{"formula": "Ba6SrBi3F8", "sg": "P4mm", "xc": "ML-r2SCAN+rVV10", "rigidity modulus [GPa]": 21.4}
{"formula": "YPd4ZnAl2", "sg": "R-3m", "xc": "ML-r2SCAN", "rigidity modulus [GPa]": 37.4}
{"formula": "LaIrGeSi2", "sg": "I4mm", "xc": "ML-r2SCAN", "rigidity modulus [GPa]": 67}
{"formula": "Ba2NbZn3Te5Se5", "sg": "I-4", "xc": "ML-r2SCAN+rVV10", "rigidity modulus [GPa]": 11.5}
{"formula": "AuCP", "sg": "F-43m", "xc": "ML-r2SCAN", "rigidity modulus [GPa]": 44.8}
{"formula": "Ti3Ag15Hg3B2Rh4", "sg": "P-6m2", "xc": "ML-r2SCAN", "rigidity modulus [GPa]": 35.9}
{"formula": "Y2CoGe2", "sg": "C2/m", "xc": "ML-r2SCAN", "rigidity modulus [GPa]": 63}
{"formula": "K2U2MoO10", "sg": "P21/c", "xc": "ML-r2SCAN", "rigidity modulus [GPa]": 21.7}
{"formula": "LuCoTe", "sg": "F-43m", "xc": "ML-r2SCAN+D4", "rigidity modulus [GPa]": 68}
{"formula": "Rh11Sn3Si3", "sg": "Pmn21", "xc": "ML-r2SCAN", "rigidity modulus [GPa]": 70}
{"formula": "SrZr15Ti2N21", "sg": "Pm", "xc": "ML-r2SCAN+rVV10", "rigidity modulus [GPa]": 110}
{"formula": "SrMg2Fe5O11", "sg": "P1", "xc": "ML-r2SCAN", "rigidity modulus [GPa]": 69}
{"formula": "CdSnSbAs", "sg": "I212121", "xc": "ML-PBEsol", "rigidity modulus [GPa]": 20.4}
{"formula": "BaMnCoGeO6", "sg": "C2", "xc": "ML-r2SCAN+U+rVV10", "rigidity modulus [GPa]": 43.0}
{"formula": "Li3O", "sg": "Pm-3m", "xc": "ML-r2SCAN", "rigidity modulus [GPa]": 22.8}
{"formula": "CsGe3BPd3S5", "sg": "Pca21", "xc": "ML-r2SCAN+rVV10", "rigidity modulus [GPa]": 24.3}
{"formula": "CaNi3(CO3)4", "sg": "R32", "xc": "ML-r2SCAN+U", "rigidity modulus [GPa]": 44.7}
{"formula": "Zr4As3P", "sg": "P2/c", "xc": "ML-r2SCAN", "rigidity modulus [GPa]": 73}
{"formula": "Ti2Sb2O", "sg": "P4/mmm", "xc": "ML-r2SCAN", "rigidity modulus [GPa]": 21.6}
{"formula": "BaNi2Fe2N4", "sg": "Pm", "xc": "ML-r2SCAN", "rigidity modulus [GPa]": 46.2}
{"formula": "Hf3ZrCo9Si10", "sg": "R-3m", "xc": "ML-r2SCAN", "rigidity modulus [GPa]": 131}
{"formula": "Ga3NTe3", "sg": "Cm", "xc": "ML-r2SCAN+rVV10", "rigidity modulus [GPa]": 27.7}
{"formula": "SbPdAu2O3", "sg": "Pmm2", "xc": "ML-r2SCAN+rVV10", "rigidity modulus [GPa]": 26.0}
{"formula": "CdTh4Te3", "sg": "Im-3m", "xc": "ML-r2SCAN", "rigidity modulus [GPa]": 28.8}